Machine-learning estimates, not calculations

Calculations on As migration by the interstitial mechanism in Si3N4 (P63/m) (β-phase, charge 0) with ML-DFT-r2SCAN yield a migration barrier of 0.27 eV.

Calculations on Re interstitial migration in ordered zinc blende In0.5Ga0.5As (P-4m2, tetragonal) (neutral charge state) with estimated DFT-HSE06 yield a migration barrier of 0.74 eV.

Calculations on Sr interstitial migration in bixbyite diindium trioxide (Ia-3, cubic) (2+ charge state) with ML-estimated DFT-r2SCAN yield a migration barrier of 1.6 eV.

With surrogate DFT-HSE06, we obtain for Cu migration by the vacancy mechanism in Ga2O3 (C2/m) (β-phase, on Ga's site, paired with a vacancy of Ga, charge -4) a migration barrier of 1.95 eV.

With ML-predicted DFT-r2SCAN, we obtain for Re migration by the interstitial mechanism in AlN (P63mc) (wurtzite, charge 0) a migration barrier of 1.48 eV.

Calculations on Ag interstitial migration in tetragonal tin(II) oxide (P4/nmm, tetragonal) (2+ charge state) with ML-predicted DFT-HSE06 yield a migration barrier of 0.54 eV.

With ML-predicted DFT-r2SCAN, we obtain for Ta migration by the interstitial mechanism in Cu2O (Pn-3m) (cuprite, charge +1) a migration barrier of 0.81 eV.

Calculations on Zr migration by the interstitial mechanism in Sc2O3 (Ia-3) (bixbyite, charge +2) with ML-DFT-r2SCAN yield a migration barrier of 2.2 eV.

Calculations on Mo interstitial migration in corundum aluminum(III) oxide (R-3c, rhombohedral) (4+ charge state) with ML-estimated DFT-r2SCAN yield a migration barrier of 3.92 eV.

Calculations on C interstitial migration in monoclinic zirconium(IV) oxide (P21/c, monoclinic) (2+ charge state) with ML-predicted DFT-HSE06 yield a migration barrier of 1.3 eV.

With ML-DFT-r2SCAN, we obtain for migration of the Be_C–V_C pair in diamond-cubic carbon (Fd-3m, cubic) (1- charge state) a migration barrier of 4.75 eV.

Calculations on Y interstitial migration in zircon-type hafnium(IV) silicate (I41/amd, tetragonal) (3+ charge state) with ML-predicted DFT-r2SCAN yield a migration barrier of 0.87 eV.